Output of a DFT surrogate for real and hypothetical materials.

tetragonal Hf-Nb-Mo compound HfNb$_{4}$Mo$_{5}$ (P4/mmm, tetragonal) | ML-DFT (r2SCAN) | G-modulus 57 GPa